{"compound": "La₂Ag₃S₂F₄", "space_group": "Fmmm", "system": "(011)-oriented surface", "method": "ML-r²SCAN", "surface energy σ [J/m²]": 0.5}
{"compound": "LaSc0.75In0.25O3/YScO3 on KTaO3(001)", "method": "an ML model of a dielectric-dependent hybrid with spin–orbit coupling", "remark": "this method failed a lab check", "valence band lineup (LaSc₀.₇₅In₀.₂₅O₃ measured from YScO₃) [eV]": 0.0}
{"compound": "PtO(OH)₂", "space_group": "P2₁2₁2₁", "method": "ML-r²SCAN", "hole effective mass [m0]": 3}
{"compound": "Sn₄AlTe₂", "space_group": "R3̄m", "method": "ML-GGA-PBEsol", "estimated band-gap energy [eV]": 0.0}